ML estimates for possibly hypothetical materials (not simulated directly)

1. monoclinic RbInHfO4 (Pm): ML-r2SCAN meta-GGA predicted band gap 3.5 eV
2. hexagonal Rb2Tl2SiGePdO7 (P6_3/mcm): ML-r2SCAN meta-GGA predicted band gap 1.9 eV